# Properties predicted by machine learning

We ran ML-r2SCAN+rVV10 on a single Bi ↔ Se site swap in bismuth selenide (Bi2Se3) (P21/c) (charge: 0) and found that its energy required to interchange two atoms on nearby lattice sites is 1.97 eV. When a single Al ↔ Hf site swap in HfAl12 intermetallic (I4/mmm) (charge: 0) is calculated with ML-r2SCAN meta-GGA, the energy required to interchange two atoms on nearby lattice sites is 1.41 eV. When a single Mo ↔ K site swap in potassium tungsten molybdenum oxide K2WMo2O10 (P212121) (charge: 0) is calculated with ML-r2SCAN+U, the energy required to interchange two atoms on nearby lattice sites is 4.97 eV. We ran ML-r2SCAN meta-GGA on a single O ↔ La site swap in lanthanum oxide (La2O3) (P-4m2) (charge: 0) and found that its energy required to interchange two atoms on nearby lattice sites is 8.14 eV. We ran ML-r2SCAN meta-GGA on a single Zn ↔ Y site swap in Y2ZnGeO6 (P-1) (charge: 0) and found that its energy required to interchange two atoms on nearby lattice sites is 1.46 eV. When C and H on each other's sites in C15H9N (Fdd2) (charge: 0) is calculated with ML-r2SCAN meta-GGA, the energy required to interchange two atoms on nearby lattice sites is 0.60 eV. We ran ML-r2SCAN meta-GGA on a single Sb ↔ Pd site swap in PdSbS (P213) (charge: 0) and found that its energy required to interchange two atoms on nearby lattice sites is 2.59 eV. We ran ML-r2SCAN+rVV10 on a single Ge ↔ S site swap in copper germanium sulfide (Cu2GeS3) (Fdd2) (charge: 0) and found that its energy required to interchange two atoms on nearby lattice sites is 1.97 eV. When a single Si ↔ Pd site swap in palladium silicide Pd3Si2 (P21/m) (charge: 0) is calculated with ML-r2SCAN meta-GGA, the energy required to interchange two atoms on nearby lattice sites is 1.97 eV. When a single Cl ↔ W site swap in DyWO4Cl (C2/m) (charge: 0) is calculated with ML-r2SCAN meta-GGA, the energy required to interchange two atoms on nearby lattice sites is 8.48 eV. When Pd and Rh on each other's sites in Y2HfB3Pd3Rh6 (P4/mmm) (charge: 0) is calculated with ML-r2SCAN meta-GGA, the energy required to interchange two atoms on nearby lattice sites is 0.11 eV. When In and Ga on each other's sites in Au3InGaSb (R3m) (charge: 0) is calculated with ML-r2SCAN meta-GGA, the energy required to interchange two atoms on nearby lattice sites is -0.04 eV. We ran ML-r2SCAN+U on Ni and Ge on each other's sites in NiGeF6 (R-3) (charge: 0) and found that its energy required to interchange two atoms on nearby lattice sites is 2.55 eV. When a single As ↔ In site swap in ordered InAs0.25Sb0.75 (P-43m) (charge: 0) is calculated with ML-r2SCAN+rVV10, the energy required to interchange two atoms on nearby lattice sites is 2.40 eV. We ran ML-r2SCAN+U on a single B ↔ Co site swap in YCo3B4O12 (Im-3) (charge: 0) and found that its energy required to interchange two atoms on nearby lattice sites is 3.79 eV. We ran ML-r2SCAN+rVV10 on a single Ni ↔ S site swap in nickel palladium sulfide Ni5PdS4 (Pmma) (charge: 0) and found that its energy required to interchange two atoms on nearby lattice sites is 3.26 eV.